Estimates, from a fitted model

Table. ML-estimated transverse velocity [km·s⁻¹].
Ca3.35Zr0.528V0.132Sb3: 2.46
CuGa0.81In0.19Te2: 2.02
BaSn3Pd9: 1.88
CsMg0.01Ca0.99Br3: 1.55
Co3Dy2K3Sb5: 1.91
Li2Na4AsP: 3.05
W2Al6Nd4O21: 3.47
F: 1.38
LuKI4: 1.16
Ti2AlC0.89N0.11: 5.4
TmMo2: 2.18
H6Pt5: 1.72
Ba3Sc2Sn3O12 (Ia-3d): 3.42
Fe2MnSn0.7Sb0.3: 2.53
SrSH4O6: 2.33
Zn2Ge10H2Pb3O26: 2.48
SrRhBi2: 1.62
Al4RbTe6: 1.63
XeN2: 1.43
K3BO3: 2.34
AgRb2As: 1.36
Cl2O3: 1.66
GdGa3Al4O12: 4.32
Cd3Te2 (P-3m1): 1.47
HfTa3Se6: 2.20
CrSbMn2O8: 4.05
ZrMnMo: 2.62
MnEuGe: 2.32
Ni4Sb0.99Sn11.01: 2.23
CuNi0.98Co0.02Sb: 2.37